Source of all values: a machine-learned model estimating the named method's output, not calculations or measurements. Some random noise has been added.

Note that the ML-predicted r2SCAN+rVV10 work of adhesion (energy per area to part the interface into relaxed surfaces, leaving the impurity where the energy is lower) for Al(001) on HfSi2(111) (C49 structure) with a sheet density of 9.2e14 S atoms per cm² trapped beneath the film (remark: this method has passed no lab check, and failed one on pairs that react) is 1.11 J m⁻².
Method: ML-predicted DFT (r2SCAN); property: dopant segregation energy (best interface site relative to the semiconductor interior, negative if the interface is preferred); structure: one H atom in an interstitial position placed at the Hf3Si2 (U3Si2 type)-on-Si(111) interface (remark: an idealized interface); value: -2.2 eV.
For C incorporated on the As sublattice complexed with Pd incorporated on the Ga sublattice in CuAu-I ordered InGaAs2 (an ordered alloy), we find the ML-predicted hybrid DFT (HSE06) binding energy (positive if they attract) (between neutral defects) to be -0.23 eV.
For the pair binding energy (isolated defects minus complex) for neutral defects for Nb on Si's site next to interstitial Mn in zinc-blende SiGe (F-43m, an ordered alloy), the ML-predicted hybrid DFT (HSE06) value is about 1.4 eV.
ML-predicted DFT (r2SCAN) predicts the relaxed work of separation (cost per unit area of detaching the film, with the impurity on the more favourable face) for In(101) bonded to Ta2O5(111) (B-type pentoxide structure) with 3.0e14 H atoms per square centimetre in between (remark: not checked against measurements) to be 0.35 J m⁻².
For the relaxed adhesion energy (work per area to split the interface, minimized over which surface keeps the impurity) for Li2O(111) (antifluorite structure) covered first with Cl at 1/4 monolayer coverage and then with Pt(111) (remark: not checked against measurements), the ML-predicted DFT (r2SCAN) value is 0.3 J m⁻².
We report the ML-predicted r2SCAN+rVV10 relaxed work of separation (impurity left on the energetically preferred surface) for the Mo(110)-on-C-terminated W2C(110) (ζ-Fe2N structure) interface carrying B at 6.3 atoms per nm² (remark: this method has passed no lab check, and failed one on pairs that react) as 3.7 J m⁻².
Here the association energy (neutral pair from neutral constituents, energy released on pairing) for the (Cl(i)–Bi(F)) defect complex in cubic calcium difluoride is given by ML-predicted hybrid DFT (HSE06) as 4.1 eV.
Evaluating the work of separation for YF3(111) (β-YF3 structure) covered first with F impurities at 2.5e14 cm⁻² and then with In(101) (remark: not checked against measurements) with ML-predicted DFT (r2SCAN) gives 0.6 J m⁻².
Using ML-predicted DFT (r2SCAN), we find that the segregation energy (best interface site versus semiconductor bulk, negative values favour pile-up) for an interstitial H atom at an interface site in the Mo3Ga (relaxed from COD 4003990)/Si(111) stack (remark: an idealized interface) is -0.64 eV.
If ML-predicted hybrid DFT (HSE06) is used for Au_{Si}-Cu_{Ge} in zinc-blende Si0.5Ge0.5 (long-range-ordered alloy), the resulting binding energy (positive = bound) for neutral defects is 0.84 eV.
